ML-r²SCAN with hybrid band edges gives the a-Ho2O3/SiGe insulator-semiconductor interface (remark: a learned potential made the glass; this method failed a lab check; 4f levels left out) an electron barrier of 1.87 eV.
ML-r²SCAN with hybrid band edges, after melting in r²SCAN predicts that the a-ZrO2/Si3Ge insulator-semiconductor interface (remark: this method failed a lab check) has an electron barrier of 1.31 eV.